{"compound": "FePo2CuO", "space_group": "No. 123", "method": "ML-DFT (r2SCAN)", "unscreened plasma energy of free electrons [eV]": 3.9}
{"compound": "ZrCuPdGe", "space_group": "I-4m2", "method": "ML-DFT (r2SCAN)", "wavelength (dip in reflectance) [nm]": 481}
{"compound": "In3AgAl3Sn2", "space_group": "P4/nmm", "method": "ML-DFT (r2SCAN)", "permittivity at 633 nm (ε1)": -40}
{"compound": "Zr5Ga13Ni2", "space_group": "No. 38", "method": "ML-DFT (r2SCAN)", "Young's modulus [GPa]": 180}
{"compound": "ZrAlPd14", "space_group": "No. 123", "method": "ML-DFT (r2SCAN)", "reflectance (550 nm) [%]": 61}
{"compound": "P213 FeSi(110) on C2/m BaBi2O4(100)", "method": "ML-r2SCAN+rVV10 with HSE06 band edges", "conduction offset (film less substrate) [eV]": -0.1}
{"compound": "La2Ba3Al5", "space_group": "No. 72", "method": "ML-DFT (r2SCAN)", "rms Fermi velocity [×10⁵ m/s]": 2.3}
{"compound": "half-Heusler YNiSb", "system": "Sn on the Sb site, optimal growth conditions for forming the defect", "method": "ML-r2SCAN with HSE06 band edges", "remark": "further charges may be stable", "formation energy with Fermi level at valence band top (charge -1) [eV]": 0.2}
{"compound": "Ga8SbAs7", "space_group": "C2", "system": "neutral As vacancy, As-rich", "method": "ML-DFT (r2SCAN)", "change of net moment [μB]": 0.9}
{"compound": "Hf6NiAs2", "space_group": "No. 189", "method": "ML-DFT (r2SCAN)", "absorption of a small sphere in water (700 to 1350 nm) [μm²/μm³]": 4.4}
{"compound": "ZnAl3ScO7", "space_group": "No. 2", "method": "ML-hybrid DFT (HSE06)", "density [g/cm³]": 3.9}
{"compound": "C11H10O3Ge2S", "space_group": "Cm", "method": "ML-r2SCAN+rVV10", "electron density of states mass [m_e]": 5}
{"compound": "Al3Ni10Ag5Pt6", "space_group": "No. 47", "method": "ML-DFT (r2SCAN)", "log moment slope with log volume": 1.4}
{"compound": "Ti2Ni4GeSb3", "space_group": "P-4m2", "method": "ML-DFT (r2SCAN)", "interband ε2 (1.25 eV)": 27}
{"compound": "C6H9Rh5O4", "space_group": "No. 2", "method": "ML-r2SCAN+rVV10", "distance to the next valence band [eV]": 0.07}
{"compound": "MnWF6", "space_group": "No. 2", "method": "ML-r2SCAN+U", "longitudinal sound speed [km/s]": 2.7}
{"compound": "YRh2S2", "space_group": "No. 72", "method": "ML-DFT (r2SCAN)", "resistivity times mean free path along worst axis [×10⁻¹⁶ Ω m²]": 36}
{"compound": "KCeMnS3", "space_group": "No. 63", "method": "ML-r2SCAN+rVV10 shifted to the HSE06 gap", "refractive index at 589 nm": 2.1}
{"compound": "Zn3Bi3As2PSe3", "space_group": "No. 146", "method": "ML-r2SCAN+rVV10", "universal anisotropy index": 0.8}
{"compound": "Ca4Be2Te3Se3", "space_group": "No. 2", "method": "ML-r2SCAN and r2SCAN+rVV10", "reflectance below the gap": 0.17}
{"compound": "SrCaTi2N4", "space_group": "No. 99", "method": "ML-DFT (r2SCAN)", "largest clamped film e31f [C/m²]": 1.1}
{"compound": "Cs2Ti6O13", "space_group": "No. 3", "method": "ML-DFT (r2SCAN)", "elastic constant (C13) [GPa]": 44}
{"compound": "MoIrPtRh", "space_group": "No. 123", "method": "ML-DFT (r2SCAN)", "interband ε2 (0.75 eV)": 82}
{"compound": "GeC6N4H8F6", "space_group": "Cmmm", "method": "ML-r2SCAN+SOC", "valence spin splitting coefficient α [eV Å]": 0.000}